Machine-learning estimates, not calculations

Within surrogate hybrid DFT (HSE06), Al on Hf's site next to interstitial F in HfO2 in Pca21 (remark: shallow levels aren't counted) is found to have a transition level (0/2-) above Ev of 1.79 eV.
Within ML-DFT (r2SCAN), Hf migration by the vacancy mechanism in SiC in P63mc (4H, on Si's site, paired with a vacancy of Si, charge -1) is found to have a migration barrier of 3.92 eV.